Machine-learning estimates for real and hypothetical materials (not simulated directly).

Sc3LaRu2 in P4/mmm by ML-r2SCAN, quasi-harmonic to first order => r²SCAN orientation-averaged coefficient of linear thermal expansion at 300 K 9.2 ×10⁻⁶ K⁻¹